HfAsSe (Immm), As/Se site exchange, charge: 0 by ML-r2SCAN => antisite pair formation energy (nearby sites) 1.38 eV
Ba₃Y₂Sb₄ (P2₁/c) by ML-r2SCAN => formation energy from the elements -1.30 eV atom⁻¹
Fr3Na6Te2Mo2Se11 (P1) by ML-r2SCAN+rVV10 and HSE06 => optical permittivity ε_opt 5.14
MgIrPdZn (Pmmm), Ir and Mg on each other's sites, charge: 0 by ML-r2SCAN => antisite pair formation energy (nearby sites) 1.57 eV